Surrogate-model predictions

MnPd(110) on WC(10-10) was studied in ML-predicted r²SCAN+rVV10, where its work per unit area to separate the interface into two free surfaces equals 3.49 J m-2.

Within ML-predicted r²SCAN+rVV10, Al(111) on CaMoO4(001) (scheelite structure) (remark: this method failed a lab check: a work of adhesion's change between two substrates) is found to have a reversible work per unit area to separate the interface into two free surfaces of 0.8 J m-2.

I4/mmm Pt2Si(101) on P-3m1 PtS2(0001) was studied in ML-predicted r²SCAN+rVV10 (remark: this method failed a lab check: work of separation), where its work per unit area to separate the interface into two free surfaces equals 0.92 J m-2.

cubic NbN(100) on Pt(100) was studied in ML-predicted r²SCAN+rVV10, where its work per unit area to separate the interface into two free surfaces equals 3.82 J m-2.